Estimated by a model fitted to DFT

α-Al(100)/rhombohedral Bi₄Se₃(0001) interface / ML-r2SCAN+rVV10 / work of interfacial separation 0.62 J m-2
Y(0001) on top of Re-terminated ReB₂(0001) (rhenium diboride type) / ML-r2SCAN+rVV10 (remark: this method has passed no lab check, and failed one on pairs that react) / work of separation (WoS) 3.48 J m-2